Machine-learning estimates, not calculations

According to ML-predicted r2SCAN+rVV10, MgAl₂O₄(111) [Fd3̄m] with a Ti₂GaN(0001) [P6₃/mmc] overlayer (remark: this method failed a lab check: work of separation) has a work of separation of 3.12 J/m². At the ML-predicted r2SCAN+rVV10 level, MoO₃(100) [Pnma] with a BaS₃(100) [P4̄2₁m] overlayer shows a work of separation of 0.38 J/m². According to ML-predicted r2SCAN+rVV10, CuAlS₂(103) [I4̄2d] with a PrHg(110) [Pm3̄m] overlayer (remark: this method failed a lab check: work of separation) has a work of separation of 1.65 J/m². According to ML-predicted r2SCAN+rVV10, RbLaSe₂(101̄4) [R3̄m] with a Rb₃AuO(110) [Pm3̄m] overlayer has a work of separation of 0.57 J/m². At the ML-predicted r2SCAN+rVV10 level, Zr₅Te₆(112̄0) [P3̄m1] with a TaSe₃(102̄) [P2₁/m] overlayer shows a work of separation of 1.19 J/m². At the ML-predicted r2SCAN+rVV10 level, Y₂BiO₂(001) [I4/mmm] with a NiS(112̄0) [R3m] overlayer shows a work of separation of 2.85 J/m². At the ML-predicted r2SCAN+rVV10 level, P63mc GaN(10-10) on Cmcm CsCuO(100) shows a work of separation of 0.97 J/m². At the ML-predicted r2SCAN+rVV10 level, WN(0001) [P6̄m2] with a ThRh₃(110) [Pm3̄m] overlayer shows a work of separation of 5.65 J/m². At the ML-predicted r2SCAN+rVV10 level, CuZn(110)/SnO₂(100) (remark: this method failed a lab check: a work of adhesion's change between two substrates) shows a work of separation of 1.22 J/m². According to ML-predicted r2SCAN+rVV10, BiInO₃(010) [Pna2₁] with a CaHI(001) [P4/nmm] overlayer has a work of separation of 0.3 J/m². According to ML-predicted r2SCAN+rVV10, LaMg(110) [Pm3̄m] with a V₃S(110) [I4̄2m] overlayer has a work of separation of 2.17 J/m². According to ML-predicted r2SCAN+rVV10, RbN₃(001) [I4/mcm] with a Ba₂Nb₅O₉(001) [P4/mmm] overlayer (remark: this method failed a lab check: work of separation) has a work of separation of 0.75 J/m². At the ML-predicted r2SCAN+rVV10 level, Al₅C₃N(0001) [P6₃/mmc] with a V₆C₅(0001) [P3₁12] overlayer (remark: this method failed a lab check: work of separation) shows a work of separation of 2.25 J/m². At the ML-predicted r2SCAN+rVV10 level, P-3m1 CaCd2Sb2(0001) on R-3m RbYS2(10-14) shows a work of separation of 0.65 J/m². According to ML-predicted r2SCAN+rVV10, MoB(001) [I4₁/amd] with a V₈N(100) [P4₂/mnm] overlayer has a work of separation of 5.99 J/m². According to ML-predicted r2SCAN+rVV10, Na(110) on Ga2O3(100) (β-gallia structure) (remark: this method failed a lab check: a work of adhesion's change between two substrates) has a work of separation of 0.8 J/m².